Estimates, from a fitted model

The ML-estimated band gap energy of Imma Ca3Si0.91Ge0.09O is 0.9 eV at ambient temperature.
The ML-estimated band gap energy of Na2Cr2PbO8 is 1.8 eV at ambient temperature.
The ML-estimated band gap energy of Lu2Hf2WO10 is 3.9 eV at ambient temperature.
The ML-estimated band gap energy of NdPb6BrO7 is 2.3 eV at ambient temperature.